# Predictions of a model fitted to DFT for possibly hypothetical materials

Within ML-r2SCAN+U, NaDyCdWO₆ [P2₁, monoclinic] is found to have a speed of longitudinal sound waves of 5.20 km s⁻¹.
Within ML-DFT (r2SCAN), SmNbGa₅Si₂ [P4mm, tetragonal] is found to have a speed of longitudinal sound waves of 5.16 km s⁻¹.
Within ML-r2SCAN+rVV10, Sb₆TeS₁₀ [R3̄m, rhombohedral] is found to have a speed of longitudinal sound waves of 3.58 km s⁻¹.
Within ML-DFT (r2SCAN), Sc₄TiAl₉Sn₃ [C2/m, monoclinic] is found to have a speed of longitudinal sound waves of 6.13 km s⁻¹.
Within ML-r2SCAN+rVV10, Hf6V4Te3S12 [Amm2] is found to have a speed of longitudinal sound waves of 4.06 km s⁻¹.
Within ML-DFT (r2SCAN), NaU₂Hf₄P₇ [C2/m, monoclinic] is found to have a speed of longitudinal sound waves of 4.53 km s⁻¹.
LaNiRuP₂ [I4̄m2, tetragonal] was studied in ML-DFT (r2SCAN), where its speed of longitudinal sound waves equals 5.08 km s⁻¹.
Within ML-DFT (r2SCAN), La₄SrB₃N₆ [Im3̄m, cubic] is found to have a speed of longitudinal sound waves of 5.96 km s⁻¹.
Within ML-DFT (r2SCAN), Rh₆AgGa [C2/m, monoclinic] is found to have a speed of longitudinal sound waves of 5.48 km s⁻¹.
Within ML-DFT (r2SCAN), Sc₂Mn₃FeCo₂ [I4mm, tetragonal] is found to have a speed of longitudinal sound waves of 5.36 km s⁻¹.
Nb₁₄VSb [P4/mmm, tetragonal] was studied in ML-DFT (r2SCAN), where its speed of longitudinal sound waves equals 5.13 km s⁻¹.
K₂Mg₂FeH₈ [Pbam, orthorhombic] was studied in ML-DFT (r2SCAN), where its speed of longitudinal sound waves equals 6.01 km s⁻¹.
La₃MgZn₈ [P3m1, trigonal] was studied in ML-DFT (r2SCAN), where its speed of longitudinal sound waves equals 3.78 km s⁻¹.
BeZn₂In₂Hg₂Se₇ [I4̄m2, tetragonal] was studied in ML-r2SCAN+rVV10, where its speed of longitudinal sound waves equals 3.55 km s⁻¹.
CoPSe [Pca2₁, orthorhombic] was studied in ML-DFT (r2SCAN), where its speed of longitudinal sound waves equals 6.87 km s⁻¹.
Within ML-DFT (r2SCAN), Dy₃Ni₁₃B₂ [P6/mmm, hexagonal] is found to have a speed of longitudinal sound waves of 5.47 km s⁻¹.
Within ML-DFT (r2SCAN), Zr₂AuGa₃ [Cm, monoclinic] is found to have a speed of longitudinal sound waves of 4.74 km s⁻¹.
Within ML-DFT (r2SCAN), TiFe2Ga5 [I4/mmm] is found to have a speed of longitudinal sound waves of 5.19 km s⁻¹.
CoRuNbAs [Pmmm, orthorhombic] was studied in ML-DFT (r2SCAN), where its speed of longitudinal sound waves equals 5.67 km s⁻¹.
ReZrZnAl [Pmmm, orthorhombic] was studied in ML-DFT (r2SCAN), where its speed of longitudinal sound waves equals 5.13 km s⁻¹.
CaY6Cu12Si11 [R-3m] was studied in ML-DFT (r2SCAN), where its speed of longitudinal sound waves equals 6.01 km s⁻¹.
Ba₁₀Ca₃Mg₂Sb₁₀ [C2/m, monoclinic] was studied in ML-r2SCAN+rVV10, where its speed of longitudinal sound waves equals 3.34 km s⁻¹.
Within ML-DFT (r2SCAN), BaSr2Hf2SiO9 [Pc] is found to have a speed of longitudinal sound waves of 6.32 km s⁻¹.
Within ML-DFT (r2SCAN), Sc3AuIn2 [P4/mmm] is found to have a speed of longitudinal sound waves of 4.27 km s⁻¹.